{"formula": "ZrSiS–ZrNCl monolayer interface", "xc": "ML-r2SCAN+rVV10", "work of separation without relaxation [J/m^2]": 0.24}
{"formula": "IrO₂ (110)–PtSe₂ monolayer interface", "xc": "ML-r2SCAN+rVV10", "work of separation without relaxation [J/m^2]": 0.77}
{"formula": "HfTe₂–MoTe₂ monolayer interface", "xc": "ML-r2SCAN+rVV10", "work of separation without relaxation [J/m^2]": 0.27}
{"formula": "Mo (111)–ZrSe₃ monolayer interface", "xc": "ML-r2SCAN+rVV10", "work of separation without relaxation [J/m^2]": 3.75}